Estimates, from a fitted model

Columns: ML-estimated resistivity [μΩ cm]; ML-estimated Young modulus [GPa]; ML-estimated thermal conductivity [W/(cm K)]; ML-estimated Debye temperature Θ_D [K]
NbTaZrHfSiC$_5$ | 91, 345, 0.141, 501
Cu$_4$Yb$_2$P$_3$ | 56, 127, 0.097, 271
Co$_2$ScSi$_2$C | 62, 222, 0.184, 524
Mn$_3$Si$_{0.1}$P$_{0.9}$ | 281, 180, 0.0323, 427
Rh$_2$Zr | 78, 235, 0.125, 330
CaSnGe | 50, 66, 0.166, 262
Yb$_5$Si$_3$ | 125, 83, 0.0183, 227
Nd2Tl3Cr4C3 | 145, 129, 0.061, 270
MnSn3 | 85, 78, 0.104, 233
CeAlSi0.2Ge0.8 | 95, 127, 0.0219, 367
Ca$_3$Ge$_{13}$Pd$_4$ | 48.1, 72, 0.170, 261
ZrCuGe (P63mc) | 66, 198, 0.158, 410
LuCo$_2$Ge$_2$ | 30.8, 181, 0.275, 349
YCuPd4 | 17.8, 155, 0.429, 304
VMoAu6 | 65, 123, 0.123, 187
VIr4 (P4/mcc) | 20.9, 506, 0.397, 403
Ga$_4$Er$_5$ | 135, 100, 0.0407, 248
Sr$_{0.95}$Eu$_{0.05}$Cr$_2$As$_2$ | 64, 75, 0.142, 255
Pd$_5$AlS | 36.1, 140, 0.219, 281
B$_6$Lu | 31.5, 203, 0.424, 595
MnPdSi | 108, 141, 0.103, 343
HoCd | 41.0, 78, 0.205, 216
NiGa$_3$Ca$_2$ | 32.4, 90, 0.249, 321
hexagonal NaSr$_3$C (P6$_3$/mmc, #194) | 102, 19.0, 0.0452, 172